compound  symmetry  theory  predicted E$_{gap}$ [eV]
rhombohedral Mn$_2$Al$_5$Sb$_4$PN$_4$  R3m  ML-r²SCAN+rVV10  0.00
trigonal Hf$_{15}$TaVSiB$_6$  P3m1  ML-r2SCAN  0.00
hexagonal Hf$_2$BiSb  P6$_3$/mmc  ML-r²SCAN+rVV10  0.00
Co6PbSi  Fmmm  ML-r2SCAN  0.00
Cu4Mg3Ag  I-43d  ML-r2SCAN  0.00
trigonal Cu$_2$ReCl$_6$  P$\bar{3}$  ML-r²SCAN+rVV10  1.07
tetragonal Rb$_4$Np$_3$ZrS$_8$  P4/nmm  ML-r²SCAN+rVV10  0.00
cubic HfTa$_2$Cr$_2$Te$_8$  Fd$\bar{3}$m  ML-r²SCAN+rVV10  0.00
Mg5NiPd4  P4/mmm  ML-r2SCAN  0.00
cubic Zr$_2$CoSb$_2$  F$\bar{4}$3m  ML-r2SCAN  0.00
IrCdBi  F-43m  ML-r²SCAN+rVV10  0.00
Rb4H2ClF  P2/m  ML-r²SCAN+rVV10  3.82
Ba2MgGa4Ge3  P-4m2  ML-r2SCAN  0.00
TiTaMoIr  F-43m  ML-r2SCAN  0.00
tetragonal ordered Ni$_2$Ge$_{0.5}$Sn$_{0.5}$  P4/nmm  ML-r2SCAN  0.00
orthorhombic Ca$_3$Al$_2$F$_{12}$  P2$_1$2$_1$2  ML-r2SCAN  7.71
TlLaTe2O8  C2/m  ML-r2SCAN  2.77
triclinic YHf$_2$Sc$_2$  P$\bar{1}$  ML-r2SCAN  0.00
cubic ScRu$_2$Al  Fm$\bar{3}$m  ML-r2SCAN  0.00
trigonal V$_2$S$_5$ (divanadium pentasulfide)  P$\bar{3}$m1  ML-r²SCAN+rVV10  0.00
orthorhombic TiSeTe  Imma  ML-r2SCAN  0.00
trigonal Ag$_5$Sn$_4$Sb$_2$  P$\bar{3}$m1  ML-r²SCAN+rVV10  0.00
rhombohedral Sc$_2$OsNi$_3$  R$\bar{3}$m  ML-r2SCAN  0.00
tetragonal BaLi$_2$O$_2$  I4$_1$/amd  ML-TASK  4.60